Machine-learning estimates, not calculations

P6222 NbGe2(0001) on Fm-3m ZrO2(111) | ML-predicted r2SCAN+rVV10 (remark: this method failed a lab check: work of separation) | work of separation 1.35 J/m^2
C2/m Nb2Se(001) on P-3m1 CaMg2N2(10-11) | ML-predicted r2SCAN+rVV10 (remark: this method failed a lab check: work of separation) | work of separation 1.41 J/m^2
Ag$_3$Sn(100)/bismuth tantalate (100) interface | ML-predicted r2SCAN+rVV10 (remark: this method failed a lab check: work of separation) | work of separation 0.96 J/m^2
P-3m1 ZrTe2(0001) on Cmc21 Cs2Se3(110) | ML-predicted r2SCAN+rVV10 (remark: this method failed a lab check: work of separation) | work of separation 0.28 J/m^2
P42/n Zr3Si(110) on Pnna SnWO4(010) | ML-predicted r2SCAN+rVV10 (remark: this method failed a lab check: work of separation) | work of separation 2.41 J/m^2
yttrium scandate (001)/barium orthovanadate (01-12) interface | ML-predicted r2SCAN+rVV10 | work of separation 1.47 J/m^2
LaGa$_2$(10-12)/VTc(100) interface | ML-predicted r2SCAN+rVV10 | work of separation 3.57 J/m^2
niobium ditelluride (20-1)/calcium chromate (100) interface | ML-predicted r2SCAN+rVV10 (remark: this method failed a lab check: work of separation) | work of separation 0.33 J/m^2
K$_2$PtS$_2$(011)/K$_3$OI(100) interface | ML-predicted r2SCAN+rVV10 | work of separation 0.41 J/m^2
hafnium nitride (100)/dimolybdenum nitride (100) interface | ML-predicted r2SCAN+rVV10 | work of separation 2.66 J/m^2
magnesium stannide (110)/SiGe(110) interface | ML-predicted r2SCAN+rVV10 | work of separation 1.42 J/m^2
silicon diselenide (110)/magnesium metagermanate (110) interface | ML-predicted r2SCAN+rVV10 | work of separation 0.29 J/m^2